# Properties predicted by machine learning for known or invented materials (not calculations)

Calculations on Zn2SrBaTe2Se2 [C2/c] with ML-r2SCAN meta-GGA yield a high-frequency dielectric constant ε∞ (r2SCAN) of 6.20.
With ML-r2SCAN meta-GGA, we obtain for V2NbKO8 [Pnma] a high-frequency dielectric constant ε∞ (r2SCAN) of 3.84.
Calculations on BiLi7Se2 [I4/mmm] with ML-r2SCAN and r2SCAN+rVV10 yield an optical dielectric constant of 6.20.
With ML-HSE06 hybrid DFT, we obtain for Mg2BiYS6 [R3] an optical dielectric constant of 6.98.
Calculations on Ga2V6MnTiO21 [Pm] with ML-r2SCAN meta-GGA yield a high-frequency dielectric constant ε∞ (r2SCAN) of 4.96.
With ML-r2SCAN+U and HSE06, we obtain for MgIn2VF6 [Fm-3m] an optical dielectric constant of 3.27.
With ML-HSEsol, we obtain for GaCu2BS4 [I-4] an optical dielectric constant of 6.63.
Calculations on HfGeVO6 [P4_2nm] with ML-HSE06 hybrid DFT yield an optical dielectric constant of 5.05.
With ML-HSE06 hybrid DFT, we obtain for Si2OsSe4S [P-3m1] an optical dielectric constant of 7.64.
With ML-r2SCAN meta-GGA, we obtain for Ca3InAs3 [Pnma] an optical dielectric constant of 9.4.
Calculations on Ga2MgSSe3 [P1] with ML-r2SCAN and r2SCAN+rVV10 yield an optical dielectric constant of 5.62.
With ML-r2SCAN meta-GGA, we obtain for In5As3S3 [Pmm2] a high-frequency dielectric constant ε∞ (r2SCAN) of 8.1.
With ML-r2SCAN+U and HSE06, we obtain for BaCo(AsO4)2 [R-3] an optical dielectric constant of 4.11.
Calculations on Zn3Mg6Si2Se14S3 [P-1] with ML-HSE06 hybrid DFT yield an optical dielectric constant of 5.38.
With ML-HSE06 hybrid DFT, we obtain for Cs3As4OBr2Cl4F7 [P1] an optical dielectric constant of 2.55.
With ML-r2SCAN meta-GGA, we obtain for CuGa3O6 [P2/c] a high-frequency dielectric constant ε∞ (r2SCAN) of 5.96.
Calculations on Fr5Lu3Al2Se10 [C2/c] with ML-r2SCAN meta-GGA yield an optical dielectric constant of 4.77.
With ML-r2SCAN and r2SCAN+rVV10, we obtain for BaSnOS [P-1] an optical dielectric constant of 5.55.
With ML-HSE06 hybrid DFT, we obtain for HoTeO3N [Pnma] an optical dielectric constant of 3.80.
With ML-HSE06 hybrid DFT, we obtain for BiCuTi3O7 [P1] an optical dielectric constant of 5.88.
Calculations on Sn3BaS4 [Pm] with ML-r2SCAN meta-GGA yield an optical dielectric constant of 9.8.
Calculations on Ta7BiO19 [P2_13] with ML-HSE06 hybrid DFT yield an optical dielectric constant of 4.31.
With ML-HSE06 hybrid DFT, we obtain for AgLaBaO3 [P-1] an optical dielectric constant of 3.96.
Calculations on AlMnBeBO6 [P-1] with ML-r2SCAN meta-GGA yield an optical dielectric constant of 4.97.